These calculated values have been blurred a little, so none is exact

silicon, Zn_Si–Siᵢ pair / approximate HSE06 (remark: Zn_Si–Si_i(+1) has rearranged away from the named sites) / E_bind (energy released on pairing) for Fermi level in the middle of the gap 3.62 eV
α-Al2O3 (space group R-3c), Si on Al's site next to Zn on Al's site / approximate HSE06 (remark: some electrons of Si_Al–Zn_Al(-4) may be the host's own; Si_Al–Zn_Al(-4) may not be converged; some electrons of Si_Al(-3) may be the host's own) / E_bind (energy released on pairing) for (Si_Al-Zn_Al) (q = -4) formed from Si_Al (q = -3) + Zn_Al (q = -1) -0.59 eV